{"compound": "Ni₅Pt₆Mo", "space_group": "Cmmm, No. 65", "method": "ML-r²SCAN", "plasma frequency [eV]": 4.05}